Surrogate-model predictions

thorium oxyselenide (001) with a bcc tungsten (110) overlayer by estimated r2SCAN+rVV10 (remark: this method failed a lab check: work of separation) => W_sep 1.5 J m-2
Ta5B6 (010) with a thorium mononitride (100) overlayer by estimated r2SCAN+rVV10 => W_sep 3.2 J m-2
actinium dihydride (111) with a tantalum digermanide (0001) overlayer by estimated r2SCAN+rVV10 => W_sep 2 J m-2
V3Sn (100) with a lutetium (0001) overlayer by estimated r2SCAN+rVV10 => W_sep 3.2 J m-2
diniobium carbide (201) with a trinickel diselenide (10-11) overlayer by estimated r2SCAN+rVV10 => W_sep 2.9 J m-2
Pnma PdGe(011) on Pm-3m HoMg(100) by estimated r2SCAN+rVV10 => W_sep 3.1 J m-2
Cs2P3 (001) with a pentatungsten trisilicide (100) overlayer by estimated r2SCAN+rVV10 (remark: this method failed a lab check: work of separation) => W_sep 0.8 J m-2
magnesium germanium arsenide (100) with a CZTSe (100) overlayer by estimated r2SCAN+rVV10 => W_sep 1.4 J m-2
Pm-3m HoTl(100) on P6/mmm ThIr5(0001) by estimated r2SCAN+rVV10 => W_sep 4.9 J m-2
diniobium carbide (100) with a Ta2Se (001) overlayer by estimated r2SCAN+rVV10 => W_sep 1.8 J m-2
P-3m1 Ag2F(10-10) on Pnma SrCO3(001) by estimated r2SCAN+rVV10 (remark: this method failed a lab check: work of separation) => W_sep 1 J m-2
copper (001) bonded to rutile-type iridium oxide (100) by estimated r2SCAN+rVV10 (remark: this method has passed no lab check, and failed one on pairs that react) => W_sep 2.6 J m-2
Pm-3m NbIr3(111) on Pnma Co2Si(001) by estimated r2SCAN+rVV10 => W_sep 4.7 J m-2
CaNb2O4 (100) with a Pb2OClF (010) overlayer by estimated r2SCAN+rVV10 => W_sep 0.7 J m-2
dysprosium dihydride (110) with a ditungsten carbide (010) overlayer by estimated r2SCAN+rVV10 => W_sep 3 J m-2
LaPb3 (100) with a Pt2Ge (10-11) overlayer by estimated r2SCAN+rVV10 => W_sep 2.5 J m-2